W(110) on Al2SiO5(101) (andalusite structure) was studied in ML-r2SCAN+rVV10 (remark: this method failed a lab check), where its work of separation equals 1.24 J/m². Within ML-r2SCAN+rVV10, a Ca(111)/α-silicon nitride-structured Si3N4(0001) stack (remark: this method failed a lab check) is found to have a work of separation of 2.35 J/m². a Pd(001)/N-terminated ε-TaN-structured TaN(11−21) stack was studied in ML-r2SCAN+rVV10 (remark: this method failed a lab check), where its work of separation equals 3.25 J/m². a Cu(111)/B-terminated AlB2(10−14) stack was studied in ML-r2SCAN+rVV10 (remark: this method failed a lab check), where its work of separation equals 2.90 J/m². Within ML-r2SCAN+rVV10, a Co(0001)/Al-terminated Ti2AlN(0001) stack (remark: this method failed a lab check) is found to have a work of separation of 3.95 J/m². a Cd(0001)/Ta2Si(112) stack was studied in ML-r2SCAN+rVV10 (remark: this method failed a lab check), where its work of separation equals 2.15 J/m². Within ML-r2SCAN+rVV10, Au(001) on Ti5Si3(10−10) (Mn5Si3 structure) (remark: this method failed a lab check) is found to have a work of separation of 3.34 J/m². an In(101)/MoO2(−101) stack was studied in ML-r2SCAN+rVV10 (remark: this method failed a lab check), where its work of separation equals 0.67 J/m². Within ML-r2SCAN+rVV10, a Rh(001)/HfN(110) stack (remark: this method failed a lab check) is found to have a work of separation of 4.65 J/m². a Ru(0001)/TiSi-terminated Ti5Si3(0001) stack was studied in ML-r2SCAN+rVV10 (remark: this method failed a lab check), where its work of separation equals 4.69 J/m². Within ML-r2SCAN+rVV10, an Ag(001)/LiF(001) stack (remark: this method failed a lab check) is found to have a work of separation of 0.35 J/m². a W(110)/BaO(001) stack was studied in ML-r2SCAN+rVV10 (remark: this method failed a lab check), where its work of separation equals 1.32 J/m². a Re(0001)/TaSi2(10−11) stack was studied in ML-r2SCAN+rVV10 (remark: this method failed a lab check), where its work of separation equals 4.37 J/m². Within ML-r2SCAN+rVV10, a Cd(0001)/BaO-terminated BaSnO3(001) stack (remark: this method failed a lab check) is found to have a work of separation of 0.59 J/m². a Li(110)/K-terminated KMgF3(001) stack was studied in ML-r2SCAN+rVV10 (remark: this method failed a lab check), where its work of separation equals 0.29 J/m². Within ML-r2SCAN+rVV10, an In(101)/AlF3(11−20) stack (remark: this method failed a lab check) is found to have a work of separation of 0.21 J/m².